Machine-learning estimates, not calculations

P63/mmc V2AlC(0001) on F-43m GaAs(111)B
functional: ML-r²SCAN+rVV10
remark: this method failed a lab check: work of separation
work of separation: 3.5 J/m^2

hexagonal LiPd(10-11)/orthorhombic perovskite YScO3(110) stack
functional: ML-r²SCAN+rVV10
remark: this method failed a lab check: work of separation
work of separation: 1.8 J/m^2

P-3m1 Sm2O2Se(01-11) on Fd-3m Si(100)
functional: ML-r²SCAN+rVV10
work of separation: 1.4 J/m^2

cubic CsAu(110)/Nowotny–Juza LiZnN(110) stack
functional: ML-r²SCAN+rVV10
work of separation: 0.8 J/m^2